Surrogate-model predictions

ML-predicted r2SCAN+rVV10 predicts that Pmmn CuTe(001) on P-3m1 TiSe2(0001) has an ideal work of separation of 0.3 J/m^2.